Estimates, from a fitted model

For each compound: ML-estimated transverse sound velocity [m/s]; ML-estimated modulus of elasticity [GPa]; ML-estimated energy of formation [eV/at.]
GeSbTe₃ = 1621, 39.0, -0.13
BeIn₂Se₄ = 2030, 54, -0.72
Zr₂PtC = 2896, 216, -1.03
Eu₃Na₂Ge₂S₈ = 2148, 47.4, -1.52
Dy₀.₃Er₁.₇S₃ = 2485, 94, -2.32
Se₀.₉₂Nb₀.₀₈ = 1476, 26.2, -0.23
Li₀.₉Cs₀.₁EuAsS₃ (#14) = 2108, 45.4, -1.32
Ba0.96Sr0.04 = 1294, 13.2, -0.03